{"formula": "InSbTe4", "sg": "#2", "xc": "ML-HSE06+D3", "predicted electronic band gap [eV]": 0.47}
{"formula": "Mg30NiAlO32", "sg": "#123", "xc": "ML-HSE06", "predicted electronic band gap [eV]": 2.48}
{"formula": "C15H19N", "sg": "#2", "xc": "ML-HSE06", "predicted electronic band gap [eV]": 4.21}
{"formula": "NaCuCl2F", "sg": "#140", "xc": "ML-HSE06", "predicted electronic band gap [eV]": 2.99}
{"formula": "K2TaI2Br4", "sg": "#139", "xc": "ML-HSE06", "predicted electronic band gap [eV]": 0.93}
{"formula": "GeHfS3", "sg": "P21/c", "xc": "ML-HSE06", "predicted electronic band gap [eV]": 1.74}
{"formula": "BaTi2O5", "sg": "#62", "xc": "ML-HSE06", "predicted electronic band gap [eV]": 4.63}
{"formula": "Cs2SrBe2F8", "sg": "#166", "xc": "ML-HSE06", "predicted electronic band gap [eV]": 9.36}
{"formula": "PtIn2Se5", "sg": "#2", "xc": "ML-HSE06", "predicted electronic band gap [eV]": 0.94}
{"formula": "K3Lu(BO3)2", "sg": "P-3m1", "xc": "ML-HSE06", "predicted electronic band gap [eV]": 4.58}
{"formula": "La2Sb2B3N3Te6", "sg": "P-1", "xc": "ML-HSE06", "predicted electronic band gap [eV]": 1.01}
{"formula": "MgCaO2", "sg": "#160", "xc": "ML-HSE06", "predicted electronic band gap [eV]": 4.96}
{"formula": "MgSb2O6", "sg": "#162", "xc": "ML-DD-r²SCANH with spin-orbit coupling", "predicted electronic band gap [eV]": 5.78}
{"formula": "BiSb3O4H4", "sg": "#38", "xc": "ML-HSE06", "predicted electronic band gap [eV]": 1.78}
{"formula": "Co4SnN2S", "sg": "#162", "xc": "ML-HSE06", "predicted electronic band gap [eV]": 0.00}
{"formula": "Sr2La2CuGe3O12", "sg": "P4/mmm", "xc": "ML-HSE06", "predicted electronic band gap [eV]": 2.86}